Estimates, from a fitted model

ML-estimated c-axis length [Å]:
tetragonal Nd0.85Eu0.15SBrO3 [P4/nmm, no. 129] 8.76
hexagonal SbF5 [P63/mmc, no. 194] 7.43
tetragonal HoWGe [P4/nmm, no. 129] 8.19
hexagonal Ru0.1Rh0.9 [P63/mmc, no. 194] 4.444
tetragonal Pd(BF4)F [P4/n, no. 85] 5.49
K2AlSi4O10F [I4/m] 8.70
rhombohedral Sc2Fe17N2.9Br0.2 [R-3m, no. 166] 9.35
Sr2RuSe3.4S0.6 [I4/mmm] 12.12